Learned estimates of DFT results for real and hypothetical materials (not first-principles results)

[ML-r2SCAN meta-GGA] amorphous ZrO2 with a Co3Ir metal gate (remark: a learned potential made the glass; this method failed a lab check): effective work function = 4.52 eV
[ML-r2SCAN meta-GGA] V3Bi on amorphous Al2O3 (remark: a learned potential made the glass; this method failed a lab check): effective work function = 4.18 eV
[ML-r2SCAN meta-GGA] amorphous HfO2 with an Al3Fe metal gate (remark: a learned potential made the glass; this method failed a lab check): effective work function = 3.45 eV
[ML-r2SCAN meta-GGA] amorphous HfSiO4 with a crystalline Ni3TaN4 metal gate (remark: a learned potential made the glass; this method failed a lab check): effective work function = 4.53 eV
[ML-r2SCAN meta-GGA] amorphous HfO2 with a largely disordered CaMg metal gate, with 4.5 interfacial O atoms per nm² (remark: a learned potential made the glass; this method failed a lab check): effective work function = 3.31 eV
[ML-r2SCAN meta-GGA] amorphous HfSiO4 with a crystalline HfNb metal gate (remark: a learned potential made the glass; this method failed a lab check): effective work function = 3.94 eV
[ML-r2SCAN meta-GGA] amorphous Al2O3 with a crystalline Ir3Ca metal gate (remark: a learned potential made the glass; this method failed a lab check): effective work function = 3.99 eV
[ML-r2SCAN meta-GGA] amorphous HfSiO4 with a crystalline Zr3IrN4 metal gate (remark: a learned potential made the glass; this method failed a lab check): effective work function = 4.29 eV
[ML-r2SCAN meta-GGA] amorphous ZrO2 with a crystalline Hf3TaN4 metal gate (remark: a learned potential made the glass; this method failed a lab check): effective work function = 4.08 eV
[ML-r2SCAN meta-GGA] amorphous HfSiO4 with an AgPt metal gate (remark: a learned potential made the glass; this method failed a lab check): effective work function = 4.49 eV
[ML-r2SCAN meta-GGA] amorphous ZrO2 with a crystalline HfAlN2 metal gate (remark: a learned potential made the glass; this method failed a lab check): effective work function = 3.60 eV
[ML-r2SCAN meta-GGA] largely disordered BaNi on amorphous ZrO2 with 7 O/nm² between them (remark: a learned potential made the glass; this method failed a lab check): effective work function = 3.50 eV
[ML-r2SCAN meta-GGA] amorphous Al2O3 with a crystalline MoNi metal gate (remark: a learned potential made the glass; this method failed a lab check): effective work function = 4.44 eV
[ML-r2SCAN meta-GGA] amorphous Al2O3 with a crystalline W3HfN4 metal gate, with 4.5 interfacial O atoms per nm² (remark: a learned potential made the glass; this method failed a lab check): effective work function = 4.90 eV
[ML-r2SCAN meta-GGA] TiOs on amorphous SiO2 (remark: a learned potential made the glass; this method failed a lab check): effective work function = 3.88 eV
[ML-r2SCAN meta-GGA] amorphous Al2O3 with a SbW metal gate (remark: a learned potential made the glass; this method failed a lab check): effective work function = 4.61 eV
[ML-r2SCAN meta-GGA] amorphous Al2O3 with a Pb3Sr metal gate, with 4.5 interfacial O atoms per nm² (remark: a learned potential made the glass; this method failed a lab check): effective work function = 4.31 eV
[ML-r2SCAN meta-GGA] amorphous Al2O3 with a Re3Ru metal gate, with 2 interfacial O atoms per nm² (remark: a learned potential made the glass; this method failed a lab check): effective work function = 4.57 eV
[ML-r2SCAN meta-GGA] amorphous HfSiO4 with an AgTa metal gate (remark: a learned potential made the glass; this method failed a lab check): effective work function = 4.04 eV
[ML-r2SCAN meta-GGA] amorphous Al2O3 with a crystalline Ba3Al metal gate (remark: a learned potential made the glass; this method failed a lab check): effective work function = 3.17 eV
[ML-r2SCAN meta-GGA] amorphous ZrO2 with a RhSi metal gate (remark: a learned potential made the glass; this method failed a lab check): effective work function = 4.15 eV
[ML-r2SCAN meta-GGA] amorphous HfSiO4 with a ScY metal gate, with 2 interfacial O atoms per nm² (remark: a learned potential made the glass; this method failed a lab check): effective work function = 3.69 eV
[ML-r2SCAN meta-GGA] amorphous SiO2 with a NiPd metal gate (remark: a learned potential made the glass; this method failed a lab check): effective work function = 4.60 eV
[ML-r2SCAN meta-GGA] amorphous Al2O3 with a crystalline Zr3WN4 metal gate (remark: a learned potential made the glass; this method failed a lab check): effective work function = 4.51 eV
[ML-r2SCAN meta-GGA] amorphous HfO2 with a Ru3Cu metal gate (remark: a learned potential made the glass; this method failed a lab check): effective work function = 4.28 eV
[ML-r2SCAN meta-GGA] amorphous ZrO2 with a crystalline Mo3TiN4 metal gate (remark: a learned potential made the glass; this method failed a lab check): effective work function = 3.80 eV
[ML-r2SCAN meta-GGA] amorphous ZrO2 with a crystalline HfNbN2 metal gate (remark: a learned potential made the glass; this method failed a lab check): effective work function = 3.82 eV
[ML-r2SCAN meta-GGA] amorphous HfO2 with a LaSb metal gate (remark: a learned potential made the glass; this method failed a lab check): effective work function = 3.37 eV
[ML-r2SCAN meta-GGA] amorphous Al2O3 with a Zn3Zr metal gate, with 7 interfacial O atoms per nm² (remark: a learned potential made the glass; this method failed a lab check): effective work function = 4.49 eV
[ML-r2SCAN meta-GGA] amorphous ZrO2 with a crystalline MoZrN2 metal gate, with 7 interfacial O atoms per nm² (remark: a learned potential made the glass; this method failed a lab check): effective work function = 4.76 eV
[ML-r2SCAN meta-GGA] Tl on amorphous HfO2 (remark: a learned potential made the glass; this method failed a lab check): effective work function = 3.83 eV
[ML-r2SCAN meta-GGA] amorphous HfSiO4 with a crystalline NbRu metal gate, with 4.5 interfacial O atoms per nm² (remark: a learned potential made the glass; this method failed a lab check): effective work function = 4.68 eV